Machine-learning estimates, not calculations

ML-estimated HSE06 gives interstitial Cr next to interstitial O in 4H-SiC a binding energy for Cr_i(+2) + O_i(0) → Cr_i–O_i(+2) of 1.4 eV. ML-estimated HSE06 gives an extra, interstitial Ni atom beside a Nb atom occupying a Zr site in m-ZrO2 a fixed-charge binding energy for Nb_Zr(+1) + Ni_i(+3) → Nb_Zr–Ni_i(+4) of -0.46 eV. estimated HSE06 predicts that interstitial N beside Be at a Ga site in β-Ga2O3 (remark: shallow levels aren't counted) has a transition level above valence band (+1/0) of 2.09 eV. ML-predicted HSE06 gives Te on the Si site next to a Li_i interstitial in c-Si (remark: shallow levels aren't counted) a +3/+2 charge-state transition energy above the VBM of 0.23 eV. ML-estimated HSE06 predicts that one Mo atom in place of a host Hf atom as a nearest neighbour of Zr at a site normally held by Hf in monoclinic HfO2 has a defect-pair binding energy for Mo_Hf(-3) + Zr_Hf(0) → Mo_Hf–Zr_Hf(-3) of 0.05 eV. estimated HSE06 gives the K_i-O_i pair in α-quartz SiO2 (remark: shallow levels aren't counted) a transition level above valence band (0/-1) of 3.25 eV. surrogate HSE06 gives a nearest-neighbor pair of an O interstitial and a Sc atom occupying a Ga site in wurtzite GaN a binding energy (positive if they attract) (between neutral defects) of 0.56 eV. ML-predicted HSE06 predicts that the Te_C-N_i pair in diamond (C) (remark: shallow levels aren't counted) has a +1/0 charge-state transition energy above the VBM of 4.03 eV. ML-predicted HSE06 predicts that a nearest-neighbor pair of silicon in place of one gallium atom and sodium substituting for indium in InGaZnO4 (P2/m) (an ordered alloy) (remark: shallow levels aren't counted) has a transition level above valence band (0/-1) of 0.71 eV. surrogate HSE06 gives a nearest-neighbor pair of a K interstitial and Si substituting for Al in θ-Al2O3 (C2/m) (remark: shallow levels aren't counted) a E_C − ε(+2/0) of 1.29 eV. ML-estimated HSE06 predicts that calcium on the indium site next to the indium vacancy in c-In2O3 has a reaction energy gain for Ca_In(-1) + v_In(0) → Ca_In–v_In(-1) of 0.55 eV. ML-estimated HSE06 gives a complex of Be replacing a Sn atom and substitutional S on the O sublattice in rutile SnO2 (P42/mnm) a reaction energy gain for Be_Sn(-2) + S_O(0) → Be_Sn–S_O(-2) of 0.91 eV. estimated r2SCAN predicts that the Ge_Pt–V_Pt complex in Pt (fcc) has a migration enthalpy of 0.95 eV. estimated HSE06 predicts that W on Cu's site next to interstitial N in cuprite Cu2O has a binding energy of the complex formed via W_Cu(+1) + N_i(0) → W_Cu–N_i(+1) of 0.64 eV. estimated HSE06 gives interstitial niobium diffusion in ZnTe (F-43m) (zinc-blende, charge 0) a long-range migration barrier of 1.39 eV. ML-estimated HSE06 gives the nearest-neighbour configuration of a single F vacancy and Ag at a site normally held by Ca in fluorite CaF2 (remark: shallow levels aren't counted) a depth of the -1/-2 level below the CBM of 0.93 eV. surrogate HSE06 predicts that the first-neighbour pair formed by W at a site normally held by Zn and Ti occupying one Zn site in zinc-blende ZnSe has an energy released by the reaction Ti_Zn(+1) + W_Zn(0) → Ti_Zn–W_Zn(+1) of 0.3 eV. ML-HSE06 gives a complex of Ga occupying one O site and the La-on-Ti substitution at nearest-neighbour separation in tetragonal SrTiO3 a binding energy for E_F pinned at the host's own trapped hole's level of 0.24 eV. ML-HSE06 predicts that K at an interstitial site adjacent to the P_N substitutional defect in wurtzite AlN (P63mc) (remark: shallow levels aren't counted) has a transition level above valence band (+3/+2) of 0.08 eV. ML-predicted HSE06 gives indium at a lanthanum site next to zirconium in place of one lanthanum atom in hexagonal La2O3 a binding energy (positive if they attract) (In_La(0) + Zr_La(+1) → In_La–Zr_La(+1)) of 0.28 eV. ML-HSE06 predicts that the 1NN complex of one Cr atom in an interstitial position with the Sn_Ga substitutional defect in zinc-blende GaAs (remark: shallow levels aren't counted) has a +2/+1 level relative to the VBM of 0.61 eV.